Estimates, from a fitted model

Columns: ML-estimated index of refraction; ML-estimated volume per atom V₀ [Å³]
O4H4NF = 1.45 9.53
Sr2As2O7 = 1.68 14.86
ZnSe2O6F2 = 1.63 14.17
Zr0.89Sc0.11O1.9346 (space group P4_2/nmc, no. 137) = 2.20 11.35
EuGa0.25Fe0.75O3 = 2.41 11.77
S0.97Bi0.03O2 = 1.63 16.84
FeNaRb3Cl6 = 1.59 28.1
NiTl2S2O14H12 (space group P2_1/c, no. 14) = 1.61 10.88